Surrogate-model predictions

MnAl(001) on a CuTe(001) substrate
functional: estimated r²SCAN+rVV10
ideal work of separation: 1.45 J m-2